# Values estimated by a neural network for materials that may not exist (not simulated directly)

C6H14Cl3N2CsO8 [No. 2] / ML-r²SCAN+rVV10 / CBM effective mass 7 m_e
La1 N12 Na1 Sc8 Sn2 [No. 162], carriers: electrons / ML-HSE06 with spin-orbit coupling where it matters, over all directions / CBM effective mass 0.5 m_e
C2 Eu1 K1 O18 S2 Sr6 [No. 7] / ML-r2SCAN meta-GGA / CBM effective mass 25 m_e
Ac1 Na2 O6 Pu1 [No. 14] / ML-r²SCAN+U / CBM effective mass 18 m_e